Estimates for ideal, clean interfaces

When cubic GeTe(110) on a pyrochlore Ca2Ta2O7(110) substrate is calculated with ML-estimated r²SCAN+rVV10, the W_sep is 0.5 J/m2.

We ran ML-estimated r²SCAN+rVV10 on cubic Fe(100) on a monoclinic Co2Al9(001) substrate and found that its W_sep is 4.2 J/m2.

We ran ML-estimated r²SCAN+rVV10 on cubic Mo3Ga(110) on a tetragonal Y2BiO2(101) substrate and found that its W_sep is 2.4 J/m2.

When cubic RuAl(110) on an α-GaGeTe(0001) substrate is calculated with ML-estimated r²SCAN+rVV10 (remark: this method failed a lab check: work of separation), the W_sep is 1 J/m2.

When tetragonal MoO2(100) on a rhombohedral SbI3(01-12) substrate is calculated with ML-estimated r²SCAN+rVV10 (remark: this method failed a lab check: work of separation), the W_sep is 0.2 J/m2.

We ran ML-estimated r²SCAN+rVV10 on orthorhombic CsS(010) on a cuprite Cu2O(111) substrate and found that its W_sep is 0.8 J/m2.

When rock-salt InTe(100) on a cubic SnTe(110) substrate is calculated with ML-estimated r²SCAN+rVV10 (remark: this method failed a lab check: work of separation), the W_sep is 0.5 J/m2.

When cubic LaRu2(110) on a hexagonal Mg(0001) substrate is calculated with ML-estimated r²SCAN+rVV10, the W_sep is 2.4 J/m2.

We ran ML-estimated r²SCAN+rVV10 on P-6m2 WN(10-10) on P6/mmm YCu5(11-21) and found that its W_sep is 2.5 J/m2.

When trigonal Ti3O(10-10) on a L12 VRh3(110) substrate is calculated with ML-estimated r²SCAN+rVV10, the W_sep is 5.1 J/m2.

When Fm-3m Co2FeAl(111) on Fm-3m Ca(111) is calculated with ML-estimated r²SCAN+rVV10, the W_sep is 3.1 J/m2.

When R-3c LaCuO3(11-20) on P4/mmm CuAu(110) is calculated with ML-estimated r²SCAN+rVV10, the W_sep is 1.7 J/m2.

We ran ML-estimated r²SCAN+rVV10 on Td-TaIrTe4(001) on a hexagonal C(0001) substrate and found that its W_sep is 0.3 J/m2.

We ran ML-estimated r²SCAN+rVV10 on Pm-3m HfIr3(111) on Pa-3 PdSb2(100) and found that its W_sep is 2.5 J/m2.

When P-3m1 CaMg2N2(0001) on P213 FeSi(110) is calculated with ML-estimated r²SCAN+rVV10, the W_sep is 2 J/m2.

When pyrite-type PdAs2(111) on a hexagonal Ta2GaC(0001) substrate is calculated with ML-estimated r²SCAN+rVV10, the W_sep is 3.8 J/m2.

We ran ML-estimated r²SCAN+rVV10 on hexagonal Zn(0001) on a chalcopyrite CuBS2(110) substrate (remark: this method failed a lab check: work of separation) and found that its W_sep is 0.4 J/m2.

When trigonal SiTe2(01-11) on a cubic ZrIr3(100) substrate is calculated with ML-estimated r²SCAN+rVV10, the W_sep is 3.8 J/m2.

We ran ML-estimated r²SCAN+rVV10 on Al3Sc(111) bonded to fluorite-type CoSi2(111) (remark: this method has passed no lab check, and failed one on pairs that react) and found that its W_sep is 2.7 J/m2.

When Cu(001) on Li3PO4(010) (lithiophosphate structure) is calculated with ML-estimated r²SCAN+rVV10 (remark: this method failed a lab check: a work of adhesion's change between two substrates), the W_sep is 0.7 J/m2.

We ran ML-estimated r²SCAN+rVV10 on Fd-3m LaNi2(100) on P-6m2 WC(10-10) and found that its W_sep is 3.8 J/m2.

When Fm-3m Al(110) on Pm-3m CsHgF3(110) is calculated with ML-estimated r²SCAN+rVV10 (remark: this method failed a lab check: work of separation), the W_sep is 2.3 J/m2.

We ran ML-estimated r²SCAN+rVV10 on cubic Sc3InN(110) on a cubic TbHg(100) substrate and found that its W_sep is 2.6 J/m2.

We ran ML-estimated r²SCAN+rVV10 on cubic CoGa(110) on an orthorhombic CaBr2(110) substrate (remark: this method failed a lab check: work of separation) and found that its W_sep is 0.3 J/m2.